Crystal & Theory & Remark & Schottky barrier Φn [eV] \\
\hline
tetragonal NbPd3 (001) on a cubic BaZrO3 (100) substrate & ML-r2SCAN+rVV10 with HSE06 band edges & this method failed a lab check & 0.80 \\
Pa-3 PdAs2(100) on F-43m NbFeSb(110) & ML-r2SCAN+rVV10 with HSE06 band edges & this method failed a lab check & 0.56 \\
Im-3m V(110) on P-3m1 Ge2Sb2Te5(0001) & ML-r2SCAN+rVV10 with HSE06 band edges & this method failed a lab check & -0.05 \\
orthorhombic Cu3Sn (100) on a triclinic In4Sn3O12 (001) substrate & ML-r2SCAN+rVV10 with HSE06 band edges & this method failed a lab check & -0.27 \\
cubic CoSi (110) on a cubic AlAs (110) substrate & ML-r2SCAN+rVV10 with HSE06 band edges & this method failed a lab check & 0.82 \\
cubic FeCo (110) on a cubic CdF2 (110) substrate, lattice match 3 & ML-r2SCAN+rVV10 with HSE06 band edges & this method failed a lab check & 0.33 \\
cubic Al (100) on a monoclinic ZnSiO3 (110) substrate, lattice match 2 & ML-r2SCAN+rVV10 with HSE06 band edges & this method failed a lab check & 1.43 \\
cubic Cu (111) on an orthorhombic BaBr2 (001) substrate, lattice match 2 & ML-r2SCAN+rVV10 with HSE06 band edges & this method failed a lab check & 2.12 \\